Estimates for ideal, clean interfaces

ML-predicted r²SCAN+rVV10 run on BeO(10−10) (wurtzite structure) covered by NiAl(110) (remark: this method failed a lab check: a work of adhesion's change between two substrates) finished: ideal work of separation (W_sep) = 0.7 J/m2
ML-predicted r²SCAN+rVV10 run on NiSb2(010) (Pnnm) deposited on LaMg3(100) (Fm-3m) finished: separation work = 2.2 J/m2
ML-predicted r²SCAN+rVV10 run on Nb(110) (Im-3m) deposited on Pd2Si(0001) (P-62m) finished: separation work = 3.9 J/m2
ML-predicted r²SCAN+rVV10 run on LiF(100) (Fm-3m) deposited on BiOBr(001) (P4/nmm) finished: separation work = 0.2 J/m2
ML-predicted r²SCAN+rVV10 run on LuRh2(100) (Fd-3m) deposited on CaGeN2(110) (I-42d) (remark: this method failed a lab check: work of separation) finished: separation work = 2.8 J/m2
ML-predicted r²SCAN+rVV10 run on V3Sb(110) (Pm-3n) deposited on Ba2Nb5O9(001) (P4/mmm) finished: separation work = 3.1 J/m2
ML-predicted r²SCAN+rVV10 run on P63/mmc TaS2(0001) on I4/mcm CuAl2(110) finished: separation work = 1.2 J/m2
ML-predicted r²SCAN+rVV10 run on I4/mmm Pa(110) on Pnma NiSi(001) finished: separation work = 4.3 J/m2
ML-predicted r²SCAN+rVV10 run on R-3m Ti5Al2C3(0001) on P-3m1 CaMg2Bi2(0001) (remark: this method failed a lab check: work of separation) finished: separation work = 2.2 J/m2
ML-predicted r²SCAN+rVV10 run on ZrTe(11-20) (P-6m2) deposited on BAs(111)A (F-43m) (remark: this method failed a lab check: work of separation) finished: separation work = 1.6 J/m2
ML-predicted r²SCAN+rVV10 run on Fd-3m YIr2(111) on Fm-3m Pd(100) finished: separation work = 4.3 J/m2
ML-predicted r²SCAN+rVV10 run on ZrTe2(0001) (P-3m1) deposited on Ti2Se(110) (Pnnm) finished: separation work = 1.6 J/m2